Rough figures, taken from calculations and perturbed at random

1. β-Ga2O3, Ca-on-Ga substitution directly beside a vacancy left by a missing O atom: approximate HSE06 binding energy (positive if they attract) (Ca_Ga(-1) + v_O(+2) → Ca_Ga–v_O(+1)) 0.85 eV
2. ZB GaAs, Se on the As sublattice adjacent to Sn on the Ga sublattice: approximate HSE06 binding energy with the Fermi level at mid-gap -0.48 eV
3. wurtzite GaN, Ca on Ga's site next to In on Ga's site: approximate HSE06 defect-pair binding energy for Ca_Ga(-1) + In_Ga(0) → Ca_Ga–In_Ga(-1) -0.27 eV
4. wurtzite AlN, N_i interstitial beside an extra, interstitial nitrogen atom: approximate HSE06 complex binding energy, N_i(+1) + N_i(+1) → N_i–N_i(+2) 2.06 eV